Output of a DFT surrogate for possibly hypothetical materials

We ran ML-r²SCAN+U on AsCuIn2O8 (space group Cmmm) (300 K) and found that its κL is 9.4 W/(m·K).
When RbErTe2 (space group R-3m) (at 300 K) is calculated with ML-r²SCAN+rVV10, the κL is 2.70 W/(m·K).
We ran ML-DFT (r2SCAN) on As12CeFe4 (space group R3) (300 K) and found that its κL is 7.3 W/(m·K).
When NpO6SrTi (space group P-31c) (300 K) is calculated with ML-r²SCAN+U+rVV10, the κL is 4.0 W/(m·K).
When ClCu2H3S3 (space group P21/m) (300 K) is calculated with ML-r²SCAN+rVV10, the κL is 1.26 W/(m·K).
When HgGeS3 (space group Cmc21) (at 300 K) is calculated with ML-r²SCAN+rVV10, the κL is 0.94 W/(m·K).
When F4MgZn (space group I41md) (300 K) is calculated with ML-r²SCAN+U, the κL is 8.5 W/(m·K).
When CaO6Sr2Y2 (space group C2/m) (300 K) is calculated with ML-r²SCAN+U, the κL is 5.9 W/(m·K).